compound; symmetry; functional; remark; result
PdHf₄As; R3m; ML-r2SCAN; -; formation energy from the elements -0.6 eV per atom
R-3m RbHoO2(0001) on R3m MoS2(0001); -; ML-r2SCAN+rVV10 with HSE06 band edges; 4f levels left out; valence band lineup (RbHoO₂ measured from MoS₂) 0.4 eV
β-Al0.75Ga1.25O3/β-Al1.5In0.25Ga0.25O3 on β-Al1.25In0.25Ga0.5O3(001); -; an ML model of a dielectric-dependent hybrid+SOC; this method failed a lab check; conduction band lineup (β-Al₁.₅In₀.₂₅Ga₀.₂₅O₃ measured from β-Al₀.₇₅Ga₁.₂₅O₃) 0.2 eV
AlK₃Te₃; P2₁/c; ML-r2SCAN; -; direction-averaged phonon thermal conductivity of the isotopically pure crystal at 300 K from the Boltzmann transport equation with r2SCAN 0.4 W m-1 K-1